Compound  Symmetry  Theory  Remark  Highest optical phonon frequency at Γ [1/cm]
Ba3Y6Cu3SbO16  P-1  ML-r2SCAN  without LO-TO splitting  698
LaNbInAu  P4/mmm  ML-r2SCAN  without LO-TO splitting  175
Ba6Ru3O14  P3  ML-r2SCAN  without LO-TO splitting  791
Mg2Zn2TeS3  C2  ML-HSEsol  without LO-TO splitting  348
CaScO2(O2)  P41  ML-r2SCAN  without LO-TO splitting  1061
Bi4Mo4I3ClO16  P-1  ML-r2SCAN  without LO-TO splitting  917
scheelite-type PrAsO4  -  ML-r²SCANh  without LO-TO splitting  838
Ba2CuZn2P3  P63/mmc  ML-r2SCAN  without LO-TO splitting  294
Sr6InAl(BO3)6  R-3  ML-r²SCANh  without LO-TO splitting  1354
V10FeSi3O22  R3  ML-r²SCAN+U  without LO-TO splitting  864
As2RuW3O6  R3m  ML-r²SCAN+rVV10  without LO-TO splitting  729
MnSnTiO6  P42nm  ML-r²SCAN+U  without LO-TO splitting  797
Ba2Ra2Co2SeSO12  P-1  ML-r²SCAN+U  without LO-TO splitting  977
Si16SeS31  C2  ML-r2SCAN  without LO-TO splitting  627
Rb2NaRh(CN)6  P21/c  ML-r2SCAN  without LO-TO splitting  2268
Sr5Zn5As6Br2O24  P-1  ML-r2SCAN  without LO-TO splitting  884
BaThS3  Cmcm  ML-r²SCAN+rVV10  without LO-TO splitting  345
MnCaTiO6  P-31c  ML-r²SCAN+U  without LO-TO splitting  726
Mn2SnF8  P63/m  ML-r²SCAN+U  without LO-TO splitting  599
SnBi11As8WS31  P-1  ML-r²SCAN+rVV10  without LO-TO splitting  373
RaFeSn2F8  P-1  ML-r²SCAN+U  without LO-TO splitting  452
K2SrP2O6  C2/m  ML-r2SCAN  without LO-TO splitting  1080
KYO2  P63/mmc  ML-r²SCAN0  without LO-TO splitting  540
Mg2GeO4  Cmc21  ML-r2SCAN  without LO-TO splitting  755
C12H8MnBr2O4  C2/c  ML-r²SCAN+rVV10  without LO-TO splitting  3295
TlF5  Cm  ML-r2SCAN  without LO-TO splitting  717
TlIn5S6  P21/m  ML-r²SCAN+rVV10  without LO-TO splitting  327
C2H3KS3  Pc  ML-r²SCAN+rVV10  without LO-TO splitting  3039
Sr2NiO3  P-3m1  ML-r2SCAN  without LO-TO splitting  522
CaOs2O6  Pnma  ML-r2SCAN  without LO-TO splitting  795
CsCu2VTe4  Ama2  ML-r2SCAN  without LO-TO splitting  311
spinel CdSc2S4  -  ML-r2SCAN  without LO-TO splitting  374